Machine-learning estimates, not calculations

## ZrHfO4 (space group Pc, No. 7), complex of O-site N and Zr-site Be, an ordered alloy
estimated HSE results
binding energy (positive if they attract) (Be_Zr(-1) + N_O(+3) → Be_Zr–N_O(+2)): 3.83 eV

## cubic In2O3, complex of In-site Si and In-site C
ML-HSE results
remark: shallow levels aren't counted
transition level above valence band (+3/+2): 0.43 eV